Rough figures, taken from calculations and perturbed at random

With approximate hybrid DFT (HSE06), we obtain for a defect pair of an O monovacancy and Cl substituting for O in dicopper oxide (Pn-3m, no. 224) a transition level above valence band (0/-1) of 1.05 eV.

Calculations on a defect pair of W substituting for Hf and Sn substituting for Hf in baddeleyite-type hafnium dioxide with approximate hybrid DFT (HSE06) yield a transition level above valence band (+1/0) of 4.02 eV.

Calculations on a defect pair of a Ga monovacancy and Si substituting for Ga in CuAu-I ordered In0.5Ga0.5As (ordered alloy structure) with approximate hybrid DFT (HSE06) (remark: Si_Ga–v_Ga(-2) can rearrange into a lower defect; Si_Ga–v_Ga can rearrange into a lower defect) yield a transition level above valence band (-1/-2) of 0.35 eV.

Calculations on Hf on Si's site next to Si on N's site in β-Si3N4 (P63/m) with approximate hybrid DFT (HSE06) yield a transition level above valence band (-1/-2) of 5.01 eV.

Calculations on a defect pair of a native O interstitial and Ge substituting for Zr in baddeleyite (zirconium oxide) with approximate hybrid DFT (HSE06) yield a transition level above valence band (-2/-4) of 4.11 eV.

With approximate hybrid DFT (HSE06), we obtain for a defect pair of P substituting for Si and F substituting for O in low quartz (silicon(IV) oxide) (remark: F_O–P_Si(+2) may not be converged) a transition level above valence band (+2/0) of 3.33 eV.

With approximate hybrid DFT (HSE06), we obtain for P on Se's site next to a vacancy of Se in 2H-WSe2 (P63/mmc) (remark: at or just beyond a band edge in HSE06) a transition level above valence band (+1/0) of -0.15 eV.

With approximate hybrid DFT (HSE06), we obtain for a defect pair of La substituting for Hf and Al substituting for Hf in ordered Hf0.5Zr0.5O2 (Pc, no. 7) (ordered alloy structure) (remark: the host may rearrange around Al_Hf–La_Hf(+2); the host may rearrange around Al_Hf–La_Hf(+1)) a transition level above valence band (+2/+1) of -0.11 eV.

Calculations on a defect pair of Si on the Hf site and N substituting for O in hafnon (hafnium(IV) silicate) with approximate hybrid DFT (HSE06) (remark: N_O–Si_Hf(+4) may not be converged) yield a transition level above valence band (+4/+3) of 0.5 eV.

With approximate hybrid DFT (HSE06), we obtain for a defect pair of Zr substituting for Sc and Si substituting for Sc in cubic scandium(III) oxide a transition level above valence band (+2/+1) of 4.7 eV.

Calculations on a defect pair of a substitutional Sb impurity and a substitutional Sb impurity in c-elemental silicon with approximate hybrid DFT (HSE06) yield a transition level above valence band (+1/0) of 1.45 eV.

With approximate hybrid DFT (HSE06), we obtain for Ge vacancy in diamond-cubic Ge (Fd-3m) a transition level above valence band (-1/-2) of 0.38 eV.

Calculations on a defect pair of a Mo monovacancy and O substituting for S in 2H-molybdenum(IV) sulfide with approximate hybrid DFT (HSE06) yield a transition level above valence band (-1/-2) of 0.72 eV.

Calculations on a defect pair of the O interstitial and a Si monovacancy in 4H-carborundum with approximate hybrid DFT (HSE06) (remark: v_Si–O_i(0) can rearrange into a lower defect; v_Si–O_i can rearrange into a lower defect) yield a transition level above valence band (0/-1) of 2.74 eV.

Calculations on a defect pair of Zn substituting for Sn and Ga substituting for Sn in rutile tin(IV) oxide with approximate hybrid DFT (HSE06) yield a transition level above valence band (-2/-3) of 1.82 eV.

With approximate hybrid DFT (HSE06), we obtain for C on B's site next to Si on B's site in h-BN (P63/mmc) a transition level above valence band (+2/+1) of 2.3 eV.

With approximate hybrid DFT (HSE06), we obtain for a defect pair of a Ge monovacancy and Sn substituting for Ge in zinc-blende Si0.5Ge0.5 (ordered alloy structure) (remark: Sn_Ge–v_Ge(-1) can rearrange into a lower defect; Sn_Ge–v_Ge(-2) can rearrange into a lower defect) a transition level above valence band (-1/-2) of 0.91 eV.

With approximate hybrid DFT (HSE06), we obtain for a defect pair of Na substituting for Zn and Ag substituting for Zn in wurtzite zinc monoxide (P63mc, no. 186) a transition level above valence band (-1/-2) of 1.69 eV.

With approximate hybrid DFT (HSE06), we obtain for a defect pair of a Sr monovacancy and Nb substituting for Ti in antiferrodistortive strontium titanium oxide (remark: sensitive to the host's soft mode; the perfect host can distort, which the reference lacks; the host may rearrange around Nb_Ti–v_Sr(+2); a lower state of Nb_Ti–v_Sr(+2) may be missing) a transition level above valence band (+2/-1) of 0.78 eV.

Calculations on Al on Ti's site next to a vacancy of O in anatase TiO2 (I41/amd) with approximate hybrid DFT (HSE06) yield a transition level above valence band (+2/+1) of 0.38 eV.

Calculations on a defect pair of an As monovacancy and Se substituting for As in zinc-blende gallium monoarsenide with approximate hybrid DFT (HSE06) (remark: the host may rearrange around Se_As–v_As(0); Se_As–v_As can rearrange into a lower defect) yield a transition level above valence band (+2/0) of 0.68 eV.

Calculations on a defect pair of N substituting for O and Mg substituting for Al in α-aluminium oxide (R-3c, no. 167) with approximate hybrid DFT (HSE06) (remark: Mg_Al–N_O(-2) is lower with its parts further apart) yield a transition level above valence band (-1/-2) of 4.26 eV.

Calculations on a defect pair of a Si monovacancy and P substituting for Si in zircon-type ZrSiO4 with approximate hybrid DFT (HSE06) (remark: P_Si–v_Si can rearrange into a lower defect) yield a transition level above valence band (0/-3) of 2.45 eV.

With approximate hybrid DFT (HSE06), we obtain for a defect pair of a native O interstitial and a native O interstitial in c-indium sesquioxide a transition level above valence band (+1/0) of 1.1 eV.

With approximate hybrid DFT (HSE06), we obtain for Zr substituting for La in hexagonal lanthanum(III) oxide (P-3m1, no. 164) a transition level above valence band (+1/-1) of 4.87 eV.

With approximate hybrid DFT (HSE06), we obtain for N on O's site next to a vacancy of O in InGaZnO4 (P2/m) (an ordered alloy) (remark: N_O–v_O(+6) may not be converged; the host may rearrange around N_O–v_O(+4); N_O–v_O(+4) may not be converged) a transition level above valence band (+6/+4) of 0.34 eV.

Calculations on a defect pair of Ti substituting for Al and Be substituting for Al in wurtzite aluminium nitride with approximate hybrid DFT (HSE06) yield a transition level above valence band (-1/-2) of 6.09 eV.

With approximate hybrid DFT (HSE06), we obtain for a defect pair of an O monovacancy and Ca substituting for Y in cubic yttrium(III) oxide a transition level above valence band (0/-1) of 4.41 eV.

Calculations on a defect pair of the H interstitial and B substituting for Be in wurtzite beryllium monoxide (P63mc, no. 186) with approximate hybrid DFT (HSE06) yield a transition level above valence band (0/-2) of 7.05 eV.

With approximate hybrid DFT (HSE06), we obtain for Ga vacancy in wurtzite GaN (P63mc) a transition level above valence band (-2/-3) of 2.08 eV.

With approximate hybrid DFT (HSE06), we obtain for a defect pair of an In monovacancy and O substituting for P in ZB indium monophosphide (remark: O_P–v_In can rearrange into a lower defect) a transition level above valence band (-1/-2) of 0.75 eV.

Calculations on a defect pair of an Al monovacancy and C substituting for As in zinc-blende aluminium arsenide (F-43m, no. 216) with approximate hybrid DFT (HSE06) (remark: C_As–v_Al(0) can rearrange into a lower defect; C_As–v_Al can rearrange into a lower defect) yield a transition level above valence band (0/-1) of 1.24 eV.